- HgGaB4C16N16 [P-3m1]: ML-HSE06+D3 predicted E_gap 1.4 eV
- Ag₂PdSnF₈ [P1̄, #2]: ML-HSE06 predicted E_gap 3.0 eV